Approximate values from a learned model for possibly hypothetical materials:

Q: What does ML-r2SCAN+U give for Ba1 Fe3 O13 V3 [P2_1/m]?
A: The electron effective mass is 11 m_e.